Machine-learning estimates for materials that may not exist (not calculations):

calcium chromium oxide (Ca4CrO4) in Pnma, no. 62 / ML-r²SCAN / electron effective mass: 1.90 m₀
MgSe in I-43m / ML-r2SCAN+rVV10 / electron effective mass: 0.237 m₀
Sr6SbAs3 in Cmc21 / ML-r2SCAN+rVV10 / electron effective mass: 0.253 m₀
Mg31Mn3ZnMoO38 in R-3m, no. 166 / ML-r2SCAN+U / electron effective mass: 4.3 m₀
strontium fluoride (SrF4) in C2/m, no. 12 / ML-r²SCAN / electron effective mass: 4.1 m₀
ZnMnS2 in P-4m2 / ML-r2SCAN, without spin-orbit coupling, over all directions / electron effective mass: 0.82 m₀
Ba2TeAt2 in P-3m1, no. 164 / ML-r2SCAN+rVV10 / electron effective mass: 0.53 m₀
Ca3AsSb in P2_1/c, no. 14 / ML-r2SCAN+rVV10 / electron effective mass: 0.78 m₀